Output of a DFT surrogate for possibly hypothetical materials (not first-principles results).

When PbZrO3/Ba0.5Sr0.5ZrO3 on BaZrO3(001) is calculated with an ML model of a dielectric-dependent hybrid+SOC (remark: this method failed a lab check), the hole barrier from the first layer into the second is 1.1 eV.